# Machine-learning estimates

| Compound | Method | Remark | Work of separation [J/m²] |
|---|---|---|---|
| I4/mcm copper dialuminide (211) deposited on P6$_{3}$mc zinc sulfide (10$\bar{1}$0) | ML-r²SCAN+rVV10 | this method failed a lab check | 0.98 |
| Fm$\bar{3}$m calcium selenide (100) deposited on Fm$\bar{3}$m sodium chloride (100) | ML-r²SCAN+rVV10 | this method failed a lab check | 0.46 |
| Pm$\bar{3}$m FeCo (110) deposited on Fd$\bar{3}$m germanium (111) | ML-r²SCAN+rVV10 | this method failed a lab check | 2.81 |
| Fm$\bar{3}$m aluminum (111) deposited on Fm$\bar{3}$m lithium oxide (111) | ML-r²SCAN+rVV10 | this method failed a lab check | 0.49 |
| C2/m Lu2Si2O7(110) on Pnma BaCl2(001) | ML-r²SCAN+rVV10 | this method failed a lab check | 0.70 |
| Fm-3m LaBi(100) on P-3m1 Sc2C(0001), fit 2 | ML-r²SCAN+rVV10 | this method failed a lab check | 1.71 |
| I4/mmm In(101) on P42/mnm SnO2(100) | ML-r²SCAN+rVV10 | this method failed a lab check | 0.97 |
| P6$_{3}$/mmc erbium (10$\bar{1}$0) deposited on I$\bar{4}$2m Zr$_{3}$GeO$_{8}$ (101) | ML-r²SCAN+rVV10 | this method failed a lab check | 3.17 |
| R$\bar{3}$m PtCoO$_{2}$ (0001) deposited on Fm$\bar{3}$m manganese(II) oxide (100) | ML-r²SCAN+rVV10 | this method failed a lab check | 3.30 |
| P6$_{3}$/mmc zirconium (10$\bar{1}$0) deposited on Fd$\bar{3}$m YNi$_{2}$ (110) | ML-r²SCAN+rVV10 | this method failed a lab check | 4.02 |
| Pm$\bar{3}$m CoGa (110) deposited on P4$_{2}$/mnm zinc fluoride (100) | ML-r²SCAN+rVV10 | this method failed a lab check | 0.65 |
| Fm-3m Na2Se(110) on Fm-3m PbSe(110) | ML-r²SCAN+rVV10 | this method failed a lab check | 0.69 |
| P$\bar{6}$m2 tungsten mononitride (0001) deposited on Pm$\bar{3}$n tungsten (100) | ML-r²SCAN+rVV10 | this method failed a lab check | 6.84 |
| R$\bar{3}$m PdCoO$_{2}$ (0001) deposited on P6$_{3}$/mmc Al$_{5}$C$_{3}$N (0001) | ML-r²SCAN+rVV10 | this method failed a lab check | 2.84 |
| R$\bar{3}$m NaRhO$_{2}$ (0001) deposited on P4/nmm strontium hydride chloride (001) | ML-r²SCAN+rVV10 | this method failed a lab check | 0.30 |
| I$\bar{4}$2d zinc germanium phosphide (110) deposited on Pm$\bar{3}$m niobium monoxide (100) | ML-r²SCAN+rVV10 | this method failed a lab check | 2.68 |
| Ag2BaSnSe4(001) (I222)/TaC(100) (Fm-3m), fit 2 | ML-r²SCAN+rVV10 | this method failed a lab check | 0.74 |
| Fm$\bar{3}$m sodium oxide (111) deposited on R$\bar{3}$m Ba$_{3}$P$_{2}$O$_{8}$ (0001) | ML-r²SCAN+rVV10 | this method failed a lab check | 0.67 |
| Fm$\bar{3}$m palladium (111) deposited on Cmc2$_{1}$ bismuth metasilicate (110), lattice match 2 | ML-r²SCAN+rVV10 | this method failed a lab check | 1.10 |
| P$\bar{3}$m1 titanium disulfide (0001) deposited on P$\bar{3}$m1 zirconium diselenide (0001) | ML-r²SCAN+rVV10 | this method failed a lab check | 0.29 |
| F$\bar{4}$3m boron arsenide (100) deposited on C2/c bismuth dioxide (001) | ML-r²SCAN+rVV10 | this method failed a lab check | 3.03 |
| Pcca BiGaO$_{3}$ (001) deposited on Pnma lead bromide (001) | ML-r²SCAN+rVV10 | this method failed a lab check | 0.49 |
| P6$_{3}$/mmc Nb$_{4}$AlC$_{3}$ (0001) deposited on P$\bar{3}$1m ditantalum nitride (0001) | ML-r²SCAN+rVV10 | this method failed a lab check | 5.71 |
| Pm$\bar{3}$m strontium titanate (110) deposited on I4mm BST50 (100) [perovskite (110)] | ML-r²SCAN+rVV10 | this method failed a lab check | 3.08 |